Machine-learning estimates for real and hypothetical materials.

We ran ML-HSE on Sb on Sn's site in SnSeS (P3m1) (remark: further charges may be stable) and found that its transition level below conduction band (+1/0) is 0.57 eV.
When antisite P on the In sublattice (PIn) in ordered In0.5Al0.5P (No. 122) is calculated with ML-r2SCAN with HSE06 band edges (remark: further charges may be stable), the transition level below conduction band (+1/0) is 1.02 eV.
We ran ML-r2SCAN+rVV10 with HSE06 band edges on Se-site Br (BrSe) in ordered BaSe0.5S0.5 (No. 166) (remark: further charges may be stable) and found that its transition level below conduction band (+1/0) is 0.04 eV.
When Br on Te's site in ScSiTe3 (P-31m) is calculated with ML-HSE (remark: further charges may be stable), the transition level below conduction band (+1/0) is 0.03 eV.